Estimates, from a fitted model

Columns: ML-estimated band gap [eV]; ML-estimated room-temperature thermal conductivity [W/(m K)]; ML-estimated bulk modulus [GPa]; ML-estimated static dielectric constant
EuSr2Bi2 0.51, 1.76, 31, 16.8
Mg0.1Ni0.9O 3.86, 13.8, 190, 11.5
Ba3Ag2Si0.4Ge1.6Se8 1.94, 0.426, 40, 12.8
Ba2B3.92Al0.08H2O9 5.88, 2.07, 53, 7.8
TlGaTe1.5Se0.5 (I4/mcm) 1.00, 0.52, 24, 25.7
Ba3InN3 0.99, 1.46, 47, 22.0
Ba7Sc6Ga2O19 4.89, 1.91, 120, 19.4
Cu1.92Zn0.784Mg0.196Ge0.18Si0.85Se4 1.96, 1.46, 71, 10.0
Cu0.735Al0.6532In0.0568Ge0.285S2 2.35, 1.52, 65, 8.8
Hg0.18Ga0.82Sb0.8Te0.2 0.54, 2.75, 54, 17.7
Ca3YFeSbO8 2.28, 1.90, 150, 16.2
Cu2ZnSn0.39Ge0.61S4 1.85, 2.79, 79, 10.0
BaLi2O4Pb 2.77, 2.28, 73, 13.4
Cs2NbSe10 1.38, 0.52, 15, 10.2
Rb3Bi1.02Sb0.98Br9 2.33, 0.278, 14, 14.2
H6CoC4O4 3.64, 2.46, 20, 4.06
MnSn0.05O0.95 3.65, 4.78, 140, 20.2
Er3Co5O12 (Ia-3d) 1.78, 6.2, 200, 12.2
Ir0.9Rh0.1P2 0.97, 25.6, 220, 20.5
Sb4Cd7Se13 1.43, 0.61, 35, 32.3
W0.3Cr1.7O3 2.32, 8.5, 220, 13.8
Sn0.75Ge0.25Te 0.34, 1.14, 34, 91
Dy6WO12 3.57, 2.26, 160, 19.4
Al0.4Ga0.6Sb 1.12, 13.7, 58, 14.2
Cl6HfRb2 5.25, 0.88, 15, 7.3
Cs4HgSe3.96Mo0.04HO0.5 1.75, 0.345, 15, 8.6
Mg0.65Mn0.35SiN2 4.17, 9.9, 180, 9.6
Nd3ZnGaS7 2.79, 1.09, 66, 15.2
CsNa3Se2 2.73, 1.31, 22, 8.5
Cd3Ru0.6Ir1.4WO10 0.93, 2.11, 160, 27.0
CoBr0.4I1.6 3.40, 1.59, 14, 6.1
B5.9Al0.1P 3.26, 59, 180, 7.7